ML estimates for known or invented materials (not simulated directly):

Compound; Symmetry; Method; Mean electron effective mass [electron masses]
PdF4; C2/c; ML-r2SCAN+rVV10; 3.9
holmium molybdenum fluoride HoMo₂F₁₁; Cmmm; ML-r2SCAN+U; 4.0
C₂₂H₃₈As₂O₆S₂; P1̄; ML-r2SCAN+rVV10; 5.8
La₅Ce₂CuH₆N₁₀; P1̄; ML-r2SCAN; 14.9
sodium iron fluoride Na₂Fe₃F₈; R3̄; ML-r2SCAN+U; 0.60
La(SeO3)Br; P21/m; ML-r2SCAN; 3.1
sodium yttrium plutonium sulfide Na₃Y₂PuS₆; P1̄; ML-r2SCAN+rVV10; 16.6
MnLa₂Sb₂(PO₄)₆; R3̄; ML-r2SCAN+U; 1.27
Ag2GeS3; Cc; ML-r2SCAN; 0.183
Sr2AlGa4P3O17; Pmm2; ML-r2SCAN; 0.48
sodium aluminum gallium fluoride Na₉AlGa₂F₁₈; C2/c; ML-r2SCAN; 0.61
CBTS (BaCu₂SnS₄); C2; ML-r2SCAN; 0.37
Mg₅SnO₄(BO₃)₂; P2/m; ML-r2SCAN; 0.51
technetium aluminum silicide TcAlSi; P1; ML-r2SCAN+rVV10; 0.93
V8Fe3Bi4SbO32; Cm; ML-r2SCAN; 10.0
NiFe₃Sb₂(AsO₄)₆; R3; ML-r2SCAN+U; 9.2
CsKNa2CaI6; P2/m; ML-r2SCAN+rVV10; 0.48
C15H15I5O4; P41212; ML-r2SCAN+rVV10; 6.1
lutetium yttrium oxide Lu₃Y₁₃O₂₄; C2; ML-r2SCAN; 0.56
Hf2SnF11; Ibam; ML-r2SCAN; 5.2
strontium chromium thorium nitride SrCrThN₄; P2₁/m; ML-r2SCAN; 1.90
ScGa2CrO6; C2/c; ML-r2SCAN; 3.2
radium rhodium oxide Ra₃RhO₆; R3̄; ML-r2SCAN; 3.4
ordered LiIn₀.₅Al₀.₅F₃; Imm2; ML-r2SCAN; 0.96
CsH₁₂C₅N₅O₇; F222; ML-r2SCAN+rVV10; 5.3
VTe₃As₂Br₃O₁₂; P3̄m1; ML-r2SCAN+rVV10; 3.7
Cs₄In₃Bi₃As₆Se₁₈; P1; ML-r2SCAN+rVV10; 0.79
Cs2Rb5O2Cl3; I4/mmm; ML-r2SCAN+rVV10; 0.44
SrEuHf2O6; Cmmm; ML-r2SCAN; 0.63
zinc zirconium oxide Zn₂ZrO₄; C2/m; ML-r2SCAN; 0.43
gold mercury gallium sulfide AuHg₂GaS₄; I4̄; ML-r2SCAN, without spin-orbit coupling, over all directions; 0.065
rubidium thallium tin sulfide RbTlSnS₃; Cmcm; ML-r2SCAN+rVV10; 0.54